Estimated by a model fitted to DFT

| formula | space group | system | functional | remark | result |
|---|---|---|---|---|---|
| zinc-blende SiGe | - | substitutional Mg on the Ge sublattice next to a Mn_i interstitial, an ordered alloy | ML-HSE06 | shallow levels aren't counted | ε(0/-1) above the valence band maximum 0.88 eV |
| wurtzite AlN | - | Sc atom at an interstitial site with charge +1 | surrogate r2SCAN | - | kinetic barrier to long-range diffusion 1.9 eV |
| bixbyite Y2O3 | - | C_O-Ni_Y complex | ML-predicted HSE06 | shallow levels aren't counted | energy of the +3/+1 transition above the valence band top 3.02 eV |
| germanium | - | interstitial C next to interstitial Mn | ML-estimated HSE06 | shallow levels aren't counted | location of ε(0/-1) above the valence band edge 0.68 eV |
| orthorhombic Si2N2O | - | nearest-neighbour pair of Y at a site normally held by Si and interstitial Co | estimated HSE06 | - | binding energy when E_F lies at the conduction band's bottom -0.1 eV |
| ferroelectric orthorhombic HfO2 | - | Nb_Hf-Si_O complex | ML-HSE06 | - | pair binding energy at total charge +7 -0.68 eV |
| alpha-Al2O3 | - | Ca_Al-Zn_Al pair | ML-predicted HSE06 | - | neutral binding energy 0.58 eV |
| β-Ga2O3 | - | nearest-neighbour configuration of Ge occupying one Ga site and Ta on the Ga sublattice | estimated HSE06 | - | complex binding energy, Ge_Ga(+1) + Ta_Ga(0) → Ge_Ga–Ta_Ga(+1) 0.04 eV |
| α-quartz GeO2 | P3121 | single Cl interstitial directly beside an empty O lattice site | ML-HSE06 | - | energy lowering upon pairing, v_O(0) + Cl_i(+1) → v_O–Cl_i(+1) 2.01 eV |
| ZrSiO4 | I41/amd | nearest-neighbor pair of a chlorine atom at an interstitial site and indium on the zirconium site | estimated HSE06 | - | binding energy (attraction positive) for In_Zr(-1) + Cl_i(0) → In_Zr–Cl_i(-1) 0.37 eV |
| diamond cubic Si | Fd-3m | S on Si's site next to interstitial Fe | ML-estimated HSE06 | shallow levels aren't counted | thermodynamic +1/0 level above the valence band 0.68 eV |
| tetragonal ZrO2 | - | Cd_Zr–V_Zr pair carrying total charge -6 | ML-predicted r2SCAN | - | migration barrier 2.63 eV |